Rough figures, taken from calculations and perturbed at random.

In approximate HSE06, the (0/−1) thermodynamic transition level below the conduction band edge associated with F on O's site next to F on O's site in ZrSiO4 (I41/amd) (remark: F_O–F_O(0) has rearranged away from the named sites; the host may rearrange around F_O–F_O(0); the host may rearrange around F_O–F_O(-1)) is about 0.3 eV.
In approximate HSE06, the (+1/0) thermodynamic transition level below the conduction band edge associated with the Fe(Ga)–Zr(Ga) complex in beta-Ga2O3 (C2/m) is about 0.86 eV.
Q: What is the approximate HSE06 (+1/0) thermodynamic transition level below the conduction band edge for the Mg(Ti) defect in anatase (TiO2) (remark: the host may rearrange around Mg_Ti(+1))? A: 2.4 eV.
Entry for the Cu(i) defect in Si-I: approximate HSE06 (+1/0) thermodynamic transition level below the conduction band edge = 0.14 eV.
Using approximate HSE06, we find that the (−2/−4) thermodynamic transition level below the conduction band edge for interstitial N next to interstitial N in monoclinic HfO2 (P21/c) (remark: the host may rearrange around N_i–N_i(-4); N_i–N_i(-4) may not be converged) is about 1.71 eV.
The entry for the O(i)–O(i) complex in C-type Y2O3 records the approximate HSE06 (0/−2) thermodynamic transition level below the conduction band edge as about 3.60 eV.
The approximate HSE06 value of the (+1/−1) thermodynamic transition level below the conduction band edge for O on As's site in zinc-blende GaAs (F-43m) (remark: the host may rearrange around O_As(-1)) is 0.29 eV.
The approximate HSE06 value of the (+3/+1) thermodynamic transition level below the conduction band edge for C on Al's site next to a vacancy of O in alpha-Al2O3 (R-3c) (remark: C_Al–v_O(+3) may not be converged; C_Al–v_O can rearrange into a lower defect) is 4.9 eV.
Density functional theory with approximate HSE06 puts the (+2/−1) thermodynamic transition level below the conduction band edge for the Be(In)–N(P) complex in zinc-blende InP (F-43m) at 0.92 eV.
Our approximate HSE06 estimate of the (+7/+5) thermodynamic transition level below the conduction band edge for C on O's site next to Sn on In's site in bixbyite In2O3 (Ia-3) (remark: C_O–Sn_In(+7) has rearranged away from the named sites; C_O–Sn_In(+7) may not be converged; C_O–Sn_In(+5) may not be converged) is 1.8 eV.
Approximate HSE06 predicts the (+2/+1) thermodynamic transition level below the conduction band edge for the Si(Y)–V(Y) complex in cubic Y2O3 (remark: Si_Y–v_Y(+2) can rearrange into a lower defect; the host may rearrange around Si_Y–v_Y(+2); a lower state of Si_Y–v_Y(+2) may be missing; the host may rearrange around Si_Y–v_Y(+1)) to be 4.9 eV.
The approximate HSE06 value of the (0/−1) thermodynamic transition level below the conduction band edge for the Pt(Si)–H(i) complex in diamond cubic Si is 0.32 eV.
Modelling Be on Al's site next to Ga on Al's site in wurtzite AlN (P63mc) with approximate HSE06, one finds that the (0/−1) thermodynamic transition level below the conduction band edge is 4.76 eV.
As for the N(O)–V(La) complex in hexagonal La2O3 (remark: N_O–v_La(+4) may not be converged), the (+4/+2) thermodynamic transition level below the conduction band edge with approximate HSE06 comes out at 3.4 eV.
Entry for the Ca(Hf)–W(Hf) complex in monoclinic HfO2 (P2_1/c) (remark: the host may rearrange around Ca_Hf–W_Hf(+2)): approximate HSE06 (+2/0) thermodynamic transition level below the conduction band edge = 4.46 eV.
